Machine-learning estimates for real and hypothetical materials.

- triclinic yttrium orthocobaltite (YCoO3) (space group #1): ML-r²SCAN+U θ_D (from mean phonon frequency) 672 K
- La2O3 (space group R-3c), at 300 K: ML-r²SCAN+U lattice component of thermal conductivity (κ_l) 5.7 W/m·K
- La21Hf3Mg20Zr4 (space group R-3m): ML-DFT (r2SCAN) R at λ = 550 nm 65.6 %
- Yb2Y4AgP4 (space group P31c): ML-r²SCAN+rVV10 ω_p,min 0.77 eV